# Learned estimates of DFT results for possibly hypothetical materials (not calculations)

| Crystal | Space group | Case | Functional | Remark | Result |
|---|---|---|---|---|---|
| CuRhO2 | R-3m | Zn_{Cu}, at the allowed chemical potentials that minimize its formation energy | ML-r²SCAN with HSE06 band edges | further charges may be stable | formation energy for E_F in the middle of the band gap 1.61 eV |
| W2TeO3 | P63/mmc | - | ML-hybrid DFT (HSE06) | - | predicted band-gap energy 0.21 eV |
| amorphous W69Al26P5 oxide | - | - | ML-r²SCAN with HSE06's shift | a learned potential made the glass; this method failed a lab check | predicted optical band gap (Tauc) 4.22 eV |
| amorphous Ge21Sb31Se29Te19 | - | - | ML-DFT (r2SCAN) | a learned potential made the glass | ε(0) 30.6 |